Estimates for ideal, clean interfaces

Within ML-estimated r²SCAN+rVV10, zirconium(0001) in contact with ceria(110) (fluorite structure) (remark: this method failed a lab check: a work of adhesion's change between two substrates) is found to have a work of separation of 3.6 J/m².
Within ML-estimated r²SCAN+rVV10, the cubic Nb<sub>3</sub>Au(110)/orthorhombic platinum digermanide (010) interface is found to have a work of separation of 3.4 J/m².
P6/mmm HfB2(0001) on P21212 Pd7Se4(110) was studied in ML-estimated r²SCAN+rVV10, where its work of separation equals 4.5 J/m².
the orthorhombic platinum monogermanide (001)/cubic ScRh<sub>3</sub>(100) interface was studied in ML-estimated r²SCAN+rVV10, where its work of separation equals 3.9 J/m².
R32 Ni3S2(21-31) on P63/mcm Ti5Si3(10-10) was studied in ML-estimated r²SCAN+rVV10, where its work of separation equals 3.5 J/m².
I4/mmm OsAl2(101) on R-3m B6As(10-11) was studied in ML-estimated r²SCAN+rVV10, where its work of separation equals 3.4 J/m².
Within ML-estimated r²SCAN+rVV10, Fm-3m Co2MnAl(110) on Fd-3m SrPd2(100) is found to have a work of separation of 2.8 J/m².
the cubic SrPd<sub>2</sub>(111)/tetragonal tin dioxide (101) interface was studied in ML-estimated r²SCAN+rVV10 (remark: this method failed a lab check: work of separation), where its work of separation equals 2 J/m².
the cubic TbZn(100)/indium monoselenide (0001) [P6<sub>3</sub>/mmc] interface was studied in ML-estimated r²SCAN+rVV10 (remark: this method failed a lab check: work of separation), where its work of separation equals 2.5 J/m².
Within ML-estimated r²SCAN+rVV10, the cubic rhodium(111)/cubic copper(I) bromide (110) interface (remark: this method failed a lab check: work of separation) is found to have a work of separation of 1.4 J/m².
I4/mcm Mo2B(001) on Pm-3m Ni3Si(100) was studied in ML-estimated r²SCAN+rVV10, where its work of separation equals 6.3 J/m².
Within ML-estimated r²SCAN+rVV10, the cubic lithium(100)/cubic LuPd(100) interface is found to have a work of separation of 2.2 J/m².